Formula, Functional, Remark, Schottky barrier Φn [eV]
1L PtS2/TaC(100) interface, ML-r²SCAN+rVV10 with HSE06 band edges, this method failed a lab check, 0.75
1L Sb2Te3/TiN(100) interface, ML-r²SCAN+rVV10 with HSE06 band edges, this method failed a lab check, -0.45
monolayer MoSe2 on Pt(100), ML-r²SCAN+rVV10 with HSE06 band edges, this method failed a lab check, 0.99
1L MoSi2N4/Ni(100) interface, ML-r²SCAN+rVV10 with HSE06 band edges, this method failed a lab check, 0.01
1L WSSe (Se side down)/ZrSiTe interface, ML-r²SCAN+rVV10 with HSE06 band edges, this method failed a lab check, 1.62
1L GaSe/TiS2 interface, ML-r²SCAN+rVV10 with HSE06 band edges, this method failed a lab check, 2.39
monolayer WSe2 on 1T-TaS2, ML-r²SCAN+rVV10 with HSE06 band edges, this method failed a lab check, 1.54
monolayer PtSe2 on Pt3Sn(111), ML-r²SCAN+rVV10 with HSE06 band edges, this method failed a lab check, 0.95
monolayer ZrSe3 on 1T-TaS2, ML-r²SCAN+rVV10 with HSE06 band edges, this method failed a lab check, 0.64
monolayer PdS2 on Tl(10-10), ML-r²SCAN+rVV10 with HSE06 band edges, this method failed a lab check, 0.43
1L SnO/PdBi2 interface, ML-r²SCAN+rVV10 with HSE06 band edges, this method failed a lab check, 1.54
monolayer PbI2 on Au(111), ML-r²SCAN+rVV10 with HSE06 band edges, this method failed a lab check, 0.28
1L GaS/Ir(100) interface, ML-r²SCAN+rVV10 with HSE06 band edges, this method failed a lab check, 1.04
1L SnO/CoSi2(110) interface, ML-r²SCAN+rVV10 with HSE06 band edges, this method failed a lab check, 1.59
1L TiS3/ZrTe2 interface, ML-r²SCAN+rVV10 with HSE06 band edges, this method failed a lab check, 0.42
monolayer HfS2 on Re(0001), ML-r²SCAN+rVV10 with HSE06 band edges, this method failed a lab check, 0.32